C13H15N3O2 (space group P2_1/m, monoclinic), V_O center, defect formation energy minimized over growth conditions by ML-r2SCAN with HSE06 band edges (remark: further charges may be stable) -> ΔH_f (E_F = E_VBM + E_g/2) 0.89 eV
yttrium scandium nitride (Y5ScN6) (space group C2/m, monoclinic), H_i center, defect formation energy minimized over growth conditions by ML-r2SCAN with HSE06 band edges (remark: further charges may be stable) -> ΔH_f (E_F = E_VBM + E_g/2) 0.34 eV
cadmium beryllium telluride (Cd3BeTe4) (space group P-43m, cubic), Ti_Te center, defect formation energy minimized over growth conditions by ML-r2SCAN+rVV10 with HSE06 band edges (remark: further charges may be stable) -> ΔH_f (E_F = E_VBM + E_g/2) 3.14 eV
praseodymium tungsten oxide (Pr2W2O9) (space group Pbcn, orthorhombic), F_O center, defect formation energy minimized over growth conditions by ML-r2SCAN with HSE06 band edges (remark: further charges may be stable) -> ΔH_f (E_F = E_VBM + E_g/2) -0.71 eV
Ge2TeSe (space group Pm), P on Te's site, in the growth that favours it most by ML-r2SCAN+rVV10 with HSE06 band edges (remark: further charges may be stable) -> ΔH_f (E_F = E_VBM + E_g/2) 0.17 eV
Bi2 S1 Te2 (space group R-3m, rhombohedral), V_S center, defect formation energy minimized over growth conditions by ML-r2SCAN+rVV10 with HSE06 band edges (remark: further charges may be stable) -> ΔH_f (E_F = E_VBM + E_g/2) 0.83 eV
barium strontium oxide (Ba5SrO6) (space group C2/m, monoclinic), Ni_Sr center, defect formation energy minimized over growth conditions by ML-r2SCAN with HSE06 band edges (remark: further charges may be stable) -> ΔH_f (E_F = E_VBM + E_g/2) 1.66 eV
zinc silicon arsenide (space group I-42d, tetragonal), C_As center, defect formation energy minimized over growth conditions by ML-r2SCAN with HSE06 band edges (remark: further charges may be stable) -> ΔH_f (E_F = E_VBM + E_g/2) 1.60 eV
BaCaCdSbAs (space group Cmc21), interstitial Ti by an ML model of the study of a defect (r2SCAN, against HSE06's band edges) (remark: further charges may be stable) -> defect formation energy for a midgap Fermi level, minimized over the allowed atomic chemical potentials 2.18 eV
MgZn3Se4 (space group P-43m), interstitial H, in the growth that favours it most by ML-r2SCAN with HSE06 band edges (remark: further charges may be stable) -> ΔH_f (E_F = E_VBM + E_g/2) 1.94 eV
calcium metatantalate (space group P4_2/mnm, tetragonal), V_Ca center, defect formation energy minimized over growth conditions by ML-r2SCAN with HSE06 band edges (remark: further charges may be stable) -> ΔH_f (E_F = E_VBM + E_g/2) 0.71 eV
B2 Ba1 Se6 (space group Cmce, orthorhombic), Br_Se center, defect formation energy minimized over growth conditions by ML-r2SCAN with HSE06 band edges (remark: further charges may be stable) -> ΔH_f (E_F = E_VBM + E_g/2) 1.55 eV
barium aluminate (space group P6_3, hexagonal), As_O center, defect formation energy minimized over growth conditions by ML-r2SCAN with HSE06 band edges (remark: further charges may be stable) -> ΔH_f (E_F = E_VBM + E_g/2) 2.98 eV
Al4GeO8 (space group C2/m), interstitial Fe by an ML model of the study of a defect (r2SCAN, against HSE06's band edges) (remark: further charges may be stable) -> defect formation energy for a midgap Fermi level, minimized over the allowed atomic chemical potentials 2.15 eV
Ca3SnO (space group Pm-3m), La on Ca's site, in the growth that favours it most by ML-r2SCAN with HSE06 band edges (remark: further charges may be stable) -> ΔH_f (E_F = E_VBM + E_g/2) 0.19 eV
sodium tantalum niobium oxide (Na8TaNb7O24) (space group R3, rhombohedral), W_Nb center by an ML model of the study of a defect (r2SCAN, against HSE06's band edges, with one trapped carrier's self-interaction removed) (remark: further charges may be stable) -> defect formation energy for a midgap Fermi level, minimized over the allowed atomic chemical potentials -1.68 eV
Ca3Ge2P4 (space group P21/c), P vacancy, in the growth that favours it most by ML-r2SCAN+rVV10 with HSE06 band edges (remark: further charges may be stable) -> ΔH_f (E_F = E_VBM + E_g/2) 0.97 eV
gold niobium telluride (Au3NbTe4) (space group P-43m, cubic), Zr_Nb center, defect formation energy minimized over growth conditions by ML-r2SCAN+rVV10 with HSE06 band edges (remark: further charges may be stable) -> ΔH_f (E_F = E_VBM + E_g/2) 0.00 eV
Ag1 P1 S1 (space group Pnma, orthorhombic), Cu_i center by an ML model of the study of a defect (r2SCAN, against HSE06's band edges) (remark: further charges may be stable) -> defect formation energy for a midgap Fermi level, minimized over the allowed atomic chemical potentials 1.29 eV
Cu6Zn3As4S12 (space group R3), F on S's site, in the growth that favours it most by ML-r2SCAN with HSE06 band edges (remark: further charges may be stable) -> ΔH_f (E_F = E_VBM + E_g/2) 1.29 eV
As4 Mg2 Si1 Sn1 (space group I-4, tetragonal), Li_Mg center, defect formation energy minimized over growth conditions by ML-r2SCAN+rVV10 with HSE06 band edges (remark: further charges may be stable) -> ΔH_f (E_F = E_VBM + E_g/2) 0.40 eV
strontium oxide (space group Fm-3m, cubic), V_Sr center, defect formation energy minimized over growth conditions by ML-r2SCAN with HSE06 band edges (remark: further charges may be stable) -> ΔH_f (E_F = E_VBM + E_g/2) 0.67 eV
sodium palladium oxide (Na2PdO2) (space group Immm, orthorhombic), N_O center by an ML model of the study of a defect (r2SCAN, against HSE06's band edges) (remark: further charges may be stable) -> defect formation energy for a midgap Fermi level, minimized over the allowed atomic chemical potentials 2.59 eV
Ba2LaTaO6 (space group P21/c), Sr on Ba's site, in the growth that favours it most by ML-r2SCAN with HSE06 band edges (remark: further charges may be stable) -> ΔH_f (E_F = E_VBM + E_g/2) 0.32 eV